Task: estimate the ML-r²SCAN result for Pt4AgGe in C2/c, monoclinic.
Answer: ε_2 at 3 eV excluding the intraband (Drude) term 11.6

Task: estimate the ML-r2SCAN+rVV10 result for SrYIn3SiBi4 in Cmcm, orthorhombic.
Answer: plasmonic FOM (−Re ε/Im ε) at 633 nm 0.32

Q: What does ML-r2SCAN+rVV10 give for Cs8Sb3Ir3Pt3 in P2221, orthorhombic?
A: The predicted minimum direct energy gap is 0.82 eV.

Task: estimate the ML-r²SCAN result for BaSmHoTiPd4 in I4mm.
Answer: width of the hyperbolic region 0.000 eV

Task: estimate the ML-r²SCAN result for Mg8Co17IrAu5 in C2/m, monoclinic.
Answer: volume magnetization μ_0M 0.780 T

Task: estimate the ML-r²SCAN result for Mo78N6Fe16 glass (remark: a learned potential made the glass).
Answer: mean coordination 12.5

Task: estimate the ML-r²SCAN result for Na6Cd2O2(O2)3 in P-4.
Answer: r2SCAN gap without SOC 0.74 eV

Q: What does ML-r2SCAN+rVV10 give for CsMgScCl6 in P-31c, trigonal?
A: The effective hole mass for density of states calculations is 14.0 m_e.

Q: What does ML-r²SCAN give for OPd4In3 in P4/mmm, tetragonal?
A: The square root of the mean-square Fermi velocity is 7.38 ×10⁵ m/s.

Task: estimate the ML-r2SCAN+rVV10 result for P-6m2 NbN(10-11) on I-4 Cu2ZnSnS4(100).
Answer: shortest interatomic distance across the interface 2.40 Å

Task: estimate the ML-r²SCAN result for Cs4Zr2TiO4(CO3)4 in C2/c, monoclinic.
Answer: r2SCAN gap without SOC 3.66 eV

Task: estimate the ML-r²SCAN result for Pd3In4Pt2 in C2/m, monoclinic.
Answer: plasma frequency along the direction where it is lowest 4.94 eV

Q: What does ML-r2SCAN+rVV10 with HSE06 band edges give for P42/m La2Pd2O5(110) on I41/amd YVO4(100)?
A: The E_c(La2Pd2O5) - E_c(YVO4) is 0.81 eV.

Q: What does ML-r²SCAN give for Zr6Ru5Pd in Immm, orthorhombic?
A: The C_abs/V of a small sphere in water (400–700 nm) is 12.2 μm²/μm³.

Q: What does ML-r2SCAN+rVV10 give for Tm(OH)2Cl in Pnma, orthorhombic?
A: The mean phonon frequency is 755 cm^-1.

Q: What does ML-r²SCAN give for MgSeO4 in Pnma, orthorhombic?
A: The IR intensity summed over all modes is 2879 km/mol.